# Learned estimates of DFT results for materials that may not exist

crystal & method & remark & result \\
\hline
interface of Ca0.5Sr0.5SnO3 with Y0.5La0.5ScO3 grown on LaScO3(001) & an ML model of a dielectric-dependent hybrid with spin–orbit coupling & this method failed a lab check & valence band offset Ev(Sr0.5Ca0.5SnO3) − Ev(La0.5Y0.5ScO3) -0.7 eV \\
NaSbO3/K0.5Na0.5NbO3 on Ba0.5Sr0.5Zr0.75Ti0.25O3(001) & an ML model of a dielectric-dependent hybrid with spin–orbit coupling & this method failed a lab check & conduction band offset Ec(K0.5Na0.5NbO3) − Ec(NaSbO3) 0.8 eV \\